Learned estimates of DFT results for possibly hypothetical materials (not calculations):

ML-r2SCAN run on LiCdGe [P-6m2], (11-21) surface finished: E_vac − E_F = 3.99 eV
ML-r²SCAN+rVV10 with HSE06 band edges run on PdTe2–monolayer MoSSe (Se side down) interface (remark: this method failed a lab check) finished: electron Schottky barrier = 1.09 eV